# Values estimated by a neural network

[ML-r2SCAN meta-GGA] hexagonal PuTe3B2 [#191]: predicted energy gap = 0.0 eV
[ML-r2SCAN+rVV10] tetragonal HoLuMgNb6H10 [#139] (remark: 4f levels left out): predicted energy gap = 0.0 eV
[ML-r2SCAN+rVV10] C16H14O5 [P-1]: predicted energy gap = 2.6 eV
[ML-r2SCAN+rVV10] C8H21O4PS [P-1]: predicted energy gap = 5.8 eV
[ML-r2SCAN meta-GGA] Ti4Zn5CuAg2Pt4 [P4/mmm]: predicted energy gap = 0.0 eV
[ML-r2SCAN+rVV10] MgGaSbSnAs4 [C2/c]: predicted energy gap = 0.0 eV
[ML-r2SCAN+rVV10] orthorhombic Li5TaIn2SiPo2Se10 [#25]: predicted energy gap = 0.5 eV
[ML-r2SCAN+U] tetragonal Pr3Ti5In3Pb6O20 [#140] (remark: 4f levels left out): predicted energy gap = 0.9 eV